These calculated values have been blurred a little, so none is exact

We ran approximate HSE06 hybrid DFT on Sn on Hf's site in monoclinic HfO2 (P21/c) and found that its (0/−2) thermodynamic transition level above the valence band edge is 4.8 eV.